MgZnTe$_{2}$ (space group I$\bar{4}$2d, #122), magnesium-on-zinc antisite, in the growth that favours it most; ML-r2SCAN+rVV10 with HSE06 band edges (remark: further charges may be stable); formation energy with Fermi level in mid gap 0.00 eV
Ca2LaNbO6 (space group Pc), Tb on La's site, in the growth that favours it most; ML-r2SCAN with HSE06 band edges (remark: further charges may be stable); formation energy with Fermi level in mid gap 0.23 eV
LuNbO$_{4}$ (space group P2/c, #13), nitrogen on the oxygen site, in the growth that favours it most; ML-r2SCAN with HSE06 band edges (remark: further charges may be stable); formation energy with Fermi level in mid gap 1.80 eV
InGeTe$_{3}$ (space group P$\bar{3}$1m, #162), antimony on the tellurium site, in the growth that favours it most; ML-r2SCAN+rVV10 with HSE06 band edges (remark: further charges may be stable); formation energy with Fermi level in mid gap 0.96 eV
Na$_{2}$BeSiS$_{4}$ (space group I$\bar{4}$, #82), phosphorus on the sulfur site, in the growth that favours it most; ML-r2SCAN+rVV10 with HSE06 band edges (remark: further charges may be stable); formation energy with Fermi level in mid gap 1.39 eV
GeNb$_{2}$O$_{6}$ (space group C2/c, #15), tungsten on the niobium site; an ML model of the study of a defect (r2SCAN, against HSE06's band edges) (remark: further charges may be stable); defect's formation energy in mid-gap, under the growth that favours it -0.68 eV
LaV$_{3}$O$_{9}$ (space group P2$_{1}$/m, #11), hafnium on the lanthanum site, in the growth that favours it most; ML-r2SCAN with HSE06 band edges (remark: further charges may be stable); formation energy with Fermi level in mid gap 1.35 eV
BAs (space group F-43m), Se on As's site, in the growth that favours it most; ML-r2SCAN with HSE06 band edges (remark: further charges may be stable); formation energy with Fermi level in mid gap 1.66 eV
PbSe$_{2}$ (space group Pa$\bar{3}$, #205), sulfur on the selenium site, in the growth that favours it most; ML-r2SCAN+rVV10 with HSE06 band edges (remark: further charges may be stable); formation energy with Fermi level in mid gap -0.19 eV
Cu$_{2}$Ga$_{2}$Se$_{3}$S (space group C2, #5), magnesium on the copper site, in the growth that favours it most; ML-r2SCAN with HSE06 band edges (remark: further charges may be stable); formation energy with Fermi level in mid gap 0.62 eV
α-Bi$_{2}$Mo$_{3}$O$_{12}$, tin on the bismuth site, in the growth that favours it most; ML-r2SCAN with HSE06 band edges (remark: further charges may be stable); formation energy with Fermi level in mid gap 1.23 eV
Na$_{2}$GeP$_{2}$ (space group Ibam, #72), sodium-on-germanium antisite, in the growth that favours it most; ML-r2SCAN+rVV10 with HSE06 band edges (remark: further charges may be stable); formation energy with Fermi level in mid gap 2.19 eV